compound & space group & theory & zero-point energy [meV/atom] \\
\hline
Mn2(HInO3)Cl2 & Pnma & ML-r²SCAN+U & 81 \\